Machine-learning estimates, not calculations

| Compound | Space group | System | Method | Remark | Result |
|---|---|---|---|---|---|
| diamond cubic Si | No. 227 | Be–Zn defect pair (Be_i–Zn_Si) | surrogate HSE06 | shallow levels aren't counted | (1+/0) CTL above the VBM 0.06 eV |
| rutile SnO2 | No. 136 | O–Cd defect pair (O_i–Cd_Sn) | ML-predicted HSE06 | shallow levels aren't counted | (0/1-) CTL below the CBM 1.21 eV |
| wurtzite BeO | No. 186 | Ti_i diffusion, net charge 0 | ML-estimated r2SCAN | - | migration barrier 1.23 eV |
| diamond-cubic Ge | - | F–Li defect pair (F_i–Li_Ge) | ML-estimated HSE06 | shallow levels aren't counted | (0/2-) CTL above the VBM 0.44 eV |